Learned estimates of DFT results (not simulated directly)

With ML-r2SCAN+rVV10, we obtain for Ba₂Ra₁₄SO₇F₁₆ (space group P-1) an estimated band gap of 3.0 eV. Calculations on amorphous Co₀.₅₇B₀.₂₈Al₀.₁₅ with ML-r2SCAN (remark: a learned potential made the glass) yield a density of 7.0 g/cm³.